Ti22Ge5Pt2N14 (space group P-6m2), (11-20) surface | ML-DFT-r2SCAN | vacuum work function 3.5 eV
tetragonal NbAs(001) on a cubic BN(100) substrate, coincidence cell 2 | ML-r2SCAN+rVV10 with HSE06 band edges (remark: this method failed a lab check) | electron barrier height 3.0 eV